# Approximate values from a learned model for materials that may not exist

- Sc3Si5/SiGe(110) stack: ML-r2SCAN with HSE06 band edges (remark: this method failed a lab check) n-type SBH 0.6 eV
- Lu/Si(111) stack: ML-r2SCAN with HSE06 band edges (remark: this method failed a lab check) n-type SBH 0.2 eV